Approximate values from a learned model for known or invented materials (not simulated directly):

Ho3Ti2Ga3Si3 (R-3m)
functional: ML-r2SCAN
lowest plasmon energy ħω_pl: 15.7 eV

Y3ScN2 (P6_3/mmc, No. 194)
functional: ML-r2SCAN
lowest plasmon energy ħω_pl: 12.3 eV

YB4 (P4/mbm)
functional: ML-r2SCAN
lowest plasmon energy ħω_pl: 15.3 eV

Mg8Ag2Ta (Immm, No. 71)
functional: ML-r2SCAN
lowest plasmon energy ħω_pl: 11.4 eV

Y2Pd4SnGe3 (P-4m2, No. 115)
functional: ML-r2SCAN
lowest plasmon energy ħω_pl: 14.4 eV

Ga2Cu2HRh (R3, No. 146)
functional: ML-r2SCAN
lowest plasmon energy ħω_pl: 15.9 eV

RhPdAl2 (P4/mmm)
functional: ML-r2SCAN
lowest plasmon energy ħω_pl: 19.5 eV

Ca3Zn8Al3 (Immm, No. 71)
functional: ML-r2SCAN
lowest plasmon energy ħω_pl: 12.6 eV

Pd3Cu4Au4 (Immm, No. 71)
functional: ML-r2SCAN
lowest plasmon energy ħω_pl: 19.7 eV

LaAgAuSi2 (I-4m2, No. 119)
functional: ML-r2SCAN
lowest plasmon energy ħω_pl: 14.0 eV

CaMg7Ni5 (Imm2, No. 44)
functional: ML-r2SCAN
lowest plasmon energy ħω_pl: 11.4 eV

ErTiMn5 (I-42m)
functional: ML-r2SCAN
lowest plasmon energy ħω_pl: 13.5 eV

TmNi2B2 (I4/mmm)
functional: ML-r2SCAN
lowest plasmon energy ħω_pl: 17.6 eV

Sc4Mn7AlSi2B (P2_1/m, No. 11)
functional: ML-r2SCAN
lowest plasmon energy ħω_pl: 16.7 eV

Mn4Se5S (C2/m, No. 12)
functional: ML-r2SCAN
lowest plasmon energy ħω_pl: 19.3 eV

Ga7Bi3 (Cmmm, No. 65)
functional: ML-r2SCAN+rVV10
lowest plasmon energy ħω_pl: 13.5 eV

In3Ga6CoCu2Ni9P3 (R3)
functional: ML-r2SCAN
lowest plasmon energy ħω_pl: 16.3 eV

SrPt8P2 (C2/m, No. 12)
functional: ML-r2SCAN
lowest plasmon energy ħω_pl: 18.0 eV

SrInSn2 (C2/c, No. 15)
functional: ML-r2SCAN
lowest plasmon energy ħω_pl: 11.7 eV

LaBiTe (I4/mmm)
functional: ML-r2SCAN+rVV10
lowest plasmon energy ħω_pl: 14.1 eV

Sc5Co3Cu2Ag10Ir15 (Pnma, No. 62)
functional: ML-r2SCAN
lowest plasmon energy ħω_pl: 14.5 eV

Zr2Ti3Si (P63/mmc)
functional: ML-r2SCAN
lowest plasmon energy ħω_pl: 17.5 eV

Ti3Au4Ga4 (Immm, No. 71)
functional: ML-r2SCAN
lowest plasmon energy ħω_pl: 13.7 eV

Ir2ZrSi (P-31m)
functional: ML-r2SCAN
lowest plasmon energy ħω_pl: 19.9 eV